# Learned estimates of DFT results for materials that may not exist (not first-principles results)

[ML-HSE06+SOC] GaSb₀.₃₇₅As₀.₆₂₅–GaSb₀.₇₅As₀.₂₅ heterointerface, coherently strained to (001)-oriented HgTe (remark: this method failed a lab check): E_v(first layer) - E_v(second layer) = -0.03 eV
[ML-r2SCAN] ScAg₄/SiGe(110) stack: interfacial energy per unit area (γ_int) = 0.44 J/m²
[an ML model of a dielectric-dependent hybrid+SOC] PbTiO3/BaSn0.25Ti0.75O3 on PbSnO3(001) (remark: this method failed a lab check): E_v(first layer) - E_v(second layer) = 1.07 eV
[ML-r2SCAN] Ca₆Mg₁₅In₄Pd₁₈Au₂₇ (space group P2₁), neutral magnesium vacancy (VMg), Mg-rich: E_form = 2.12 eV
[ML-r2SCAN] Zr2Zn25Si3Ru6 (space group Cmmm), (041) surface: γ_surf = 1.43 J/m²
[ML-r2SCAN] NaCu₂AsS₄ (space group Pmn2₁): compression modulus = 54 GPa
[ML-r2SCAN] Y₃IrAg₂ (011̄2) (space group P3̄m1): vacuum work function = 3.31 eV
[ML-r2SCAN] melt-quenched amorphous ZrO₂-Ta₂O₅ (29 mol% Ta₂O₅, balance ZrO₂) (remark: a learned potential made the glass): ε_s = 21.6
[ML-r2SCAN] Ir₃Si gate on a-ZrO₂, with 7 O/nm² at the interface (remark: a learned potential made the glass): W_sep (unrelaxed) = 2.81 J/m²
[ML-r2SCAN] a-Hf₁₆Nb₆₆Si₁₈ (remark: a learned potential made the glass): energy of formation from the elements = -0.17 eV/atom
[ML-HSE06] Ca₇ZnMo₈O₃₂ (001) (space group P1), from the bulk band edges: E_vac − E_VBM = 8.72 eV
[ML-r2SCAN, quasi-harmonic to first order] TmCoC₂ (space group Amm2): direction-averaged linear expansion coefficient α_L(300 K) computed with the r2SCAN functional = 7.2 ppm/°C
[ML-r2SCAN+rVV10] Sb(0001) on TiSi2(010) (C54 structure) (remark: this method failed a lab check): work of interfacial separation per unit area = 0.94 J/m²
[ML-HSE06] Cs₂BaPu₂PbCl₁₂ (space group P2₁/c): predicted electronic band gap = 3.40 eV
[ML-r2SCAN with HSE06 band edges] Ca3B2N4 (space group Pnnm), Tm on Ca's site, in the growth that favours it most (remark: further charges may be stable): midgap formation energy = -0.20 eV
[ML-HSE06] FrCs₂As (space group P3̄m1): predicted electronic band gap = 0.57 eV
[ML-r2SCAN] Sn₃Zr gate on a-ZrO₂ (remark: a learned potential made the glass): W_sep (unrelaxed) = 1.12 J/m²
[ML-r2SCAN+U and HSE06] CeCoBO₅ (space group P2₁/c): static dielectric constant ε_0 = 17.2
[ML-PBEsol] V₂Cr₄Ge₃C₃ (space group C2/c): ΔH_f = -0.28 eV/atom
[ML-r2SCAN] PtB₃ (010) (space group Imma): vacuum work function = 5.16 eV
[ML-r2SCAN] YCrN₃ (010) (space group Pna2₁): E_vac − E_VBM = 5.23 eV
[ML-r2SCAN+rVV10 with HSE06 band edges] P42/nmc HfO2(101) on C2/m MnPS3(001): E_v(film) - E_v(substrate) = -1.05 eV
[ML-r2SCAN] CaZr(PO₄)₂ (space group P2₁): predicted electronic band gap = 4.83 eV
[ML-r2SCAN+rVV10] Na₂Sr₂SnTe (space group R3̄m): compression modulus = 27.1 GPa